Learned estimates of DFT results for materials that may not exist (not first-principles results).

Crystal  Space group  System  Theory  Specific surface energy [J m⁻²]
LiCa4Sn4Te8Pb7Se8  #225  (111) surface  ML-r2SCAN+rVV10  0.42